{"formula": "amorphous Si77La23 oxynitride with 62% N", "xc": "ML-r2SCAN with HSE06's shift", "remark": "a learned potential made the glass; this method failed a lab check", "predicted E_g (Tauc) [eV]": 4.4}